# Neural-network predictions for materials that may not exist (not simulated directly)

Calculations on Na2GeGaSe4 (space group I-4) with ML-r²SCAN + SOC yield a SOC-induced valence-band spin splitting of 17.79 meV.
Calculations on Rb₃VS₄ (space group I-43m) with ML-r²SCAN+rVV10 shifted to the HSE06 gap yield an estimated blueshift of the absorption onset from the bandgap of 0.078 eV.
Calculations on amorphous Si79Al18Ca3 oxide with ML-r²SCAN with HSE06's shift (remark: a learned potential made the glass; this method failed a lab check) yield a n (λ = 633 nm) of 1.491.
With ML-r²SCAN, we obtain for CaPd₄Pb₆ (space group P2₁2₁2₁) a figure of merit ρ_0λ of 24.1 ×10⁻¹⁶ Ω m².
With ML-r²SCAN, we obtain for Ta₂VN₂ (space group C2/m) a binding energy per atom relative to free atoms (SOC included) of 6.97 eV/atom.
With ML-r²SCAN, we obtain for Nd2Au5Sn (space group Cmcm) an interband imaginary permittivity ε″ at 1.25 eV of 31.6.
With ML-r²SCAN shifted to the HSE06 gap, we obtain for YAlGeO5 (space group C2) a long-wavelength refractive index of 1.83.
With ML-r²SCAN+rVV10, we obtain for SbP₂Y₃S₃ (space group R3) (at 300 K) a phonon thermal diffusivity D_ph of 1.79 mm²/s.
With ML-r²SCAN, we obtain for In₃Rh₄Si₂ (space group P-62m) a lightness (L*) of 75.9.
Calculations on RbLuGeTeO₇ (space group Ima2) with ML-r²SCAN yield a ZPE of 67.0 meV atom⁻¹.
With ML-r²SCAN, we obtain for CsCa₂Hg₂Br₇F₅ (space group P31m) a cohesive energy of 3.03 eV/atom.
With ML-r²SCAN, we obtain for Mg₂LaNbO₆ (space group R3) a hydrostatic charge coefficient d_h (absolute value) of 3.49 pC/N.